Properties predicted by machine learning for known or invented materials

ordered ZnTe0.8S0.2 in R3m by ML-r2SCAN+rVV10 shifted to the HSE06 gap -> refractive index along the c axis at 589 nm 2.93
SrS3 in P-421m, Se on S's site, in the growth that favours it most by ML-r2SCAN with HSE06 band edges (remark: further charges may be stable) -> formation energy at the VBM for charge state 0 0.21 eV
Ca10FeRu4O20 in I4/m by ML-r2SCAN+U -> mean sound velocity v_m 4.53 km s⁻¹
TiNiZn2 in Fm-3m by ML-r2SCAN meta-GGA -> total magnetic moment per atom 0.000 μB/atom